However they are worded, all statements below give machine-learned estimates of the named method's results, not calculations or measurements. Some random noise has been added.

When one Zn atom in place of a host Si atom at the interface of Na on SiGe(001) (remark: an idealized interface) is treated with ML-DFT-r2SCAN, the segregation energy per atom (most stable interface position minus a position inside the semiconductor) is -1.0 eV.
For the Co(0001)/MoSi2(001) interface after the addition of 9.8e14 H atoms per square centimetre (remark: not checked against measurements), the relaxed interfacial work of separation at the ML-DFT-r2SCAN level of theory is 2.9 J/m2.
As for a single SeV defect in α-germanium with the Al interstitial attached, the capture energy (drop in energy on adding one neutral interstitial to the neutral cluster) with ML-DFT-HSE06 comes out at 5.0 eV.
[ML-DFT-HSE06] The binding energy (positive if they attract) (between neutral defects) for the C–Pd complex (C_Ga–Pd_i) in zinc blende gallium(III) phosphide (F-43m) is 1.16 eV.
At the ML-DFT-r2SCAN level, the relaxed work of adhesion for the In(101)/α-cristobalite-structured SiO2(101) stack with 9.8e14 atoms/cm² of S between the layers (remark: not checked against measurements) is about 0.0 J/m2.
In this work, the relaxed interfacial work of separation for Ag(001) in contact with baddeleyite-structured ZrO2(-111) across an interface containing 3.4 S atoms per square nanometre (remark: not checked against measurements) at the ML-DFT-r2SCAN level is 0.04 J/m2.
For a Co-on-Mg substitution paired with a C interstitial defect in rock-salt magnesia, the binding energy E_b for neutral defects (positive means attraction) expected from ML-DFT-HSE06 is 5.5 eV.
